Source of all values: a machine-learned model estimating the named method's output, not calculations or measurements. Some random noise has been added.

With exchange and correlation described by ML-estimated HSE06, the association energy (energy released on pairing, with all species neutral) for the nearest-neighbour configuration of an extra H atom between lattice sites and S on the Ge sublattice in SiGe, ordered as zinc blende (the real alloy is random) is about 2.2 eV.
Note on the Cu(111)/SrF2(110) (fluorite structure) boundary decorated with Si at an areal density of 2.1 nm^-2 (remark: not checked against measurements): film-substrate work of separation (including relaxation, with the impurity remaining on the surface where it is more stable) with ML-estimated r2SCAN is 0.4 J/m².
Using ML-estimated r2SCAN, we find that the minimum segregation energy (interface minus semiconductor interior, at the most favourable site) for interstitial Sc at the ErAu/SiGe(110) interface (remark: an idealized interface) is -2.3 eV.
Next is substitutional As at the buried interface of Pb-covered SiGe(110) (remark: an idealized interface), where ML-estimated r2SCAN puts the minimum segregation energy (interface minus semiconductor interior, at the most favourable site) at -1.3 eV.
At the ML-estimated HSE06 level, the neutral complex binding energy for Zr occupying one Hf site immediately neighbouring the Zr interstitial in hafnon, HfSiO4 is about 1.2 eV.
For H on a host lattice site directly beside In substituting for Ge in germanium (remark: all defects neutral), the ML-estimated HSE06 defect-pair binding energy is 1.16 eV.
With ML-estimated HSE06, the neutral complex binding energy for a pair of adjacent defects in SiGe comprising Se on the Si sublattice and Cu occupying one Si site is 1.41 eV.
If ML-estimated r2SCAN is used for one Bi atom in place of a host Si atom at the interface of Si(001) with an overlayer of amorphous TiO2 (remark: an idealized interface; a learned potential made the glass), the resulting dopant segregation energy (positive if the dopant prefers the semiconductor interior to every interface site) is -0.8 eV.
The defect binding energy (pair and separate parts all uncharged, positive means bound) for a defect pair in SiGe, ordered as zinc blende (the real alloy is random) with Ga occupying one Si site next to the Zn_i defect, according to ML-estimated HSE06, is 1.6 eV.
Property: binding energy (separated minus paired, all defects neutral); system: the 1NN complex of a single Sb atom replacing Si with the Co_i defect in SiGe, ordered as zinc blende (the real alloy is random); ML-estimated HSE06 value: 0.8 eV.
The value we adopt for the ML-estimated r2SCAN+rVV10 relaxed interfacial work of separation of a film of Tl(0001) on NbB(111) (CrB structure) with 0.62 ML of S at the interface (remark: this method has passed no lab check, and failed one on pairs that react) is about 0.7 J/m².
In ML-estimated r2SCAN, the segregation energy per atom (most stable interface position minus a position inside the semiconductor) associated with C on a host lattice site at the interface of SiGe(110) with an overlayer of Pb (remark: an idealized interface) is about -0.40 eV.
For the ScSi/Si(111) interface with a substitutional As atom (remark: an idealized interface), ML-estimated r2SCAN gives the segregation energy per atom (most stable interface position minus a position inside the semiconductor) as -0.9 eV.
We consider an overlayer of Ru(0001) on Zr-ended ZrB2(0001) (aluminium diboride structure) with 0.38 ML of Al at the buried interface (remark: this method has passed no lab check, and failed one on pairs that react), for which the ML-estimated r2SCAN+rVV10 work of separation (relaxed, with the impurity staying on whichever surface gives the lower energy) is 3.4 J/m2.
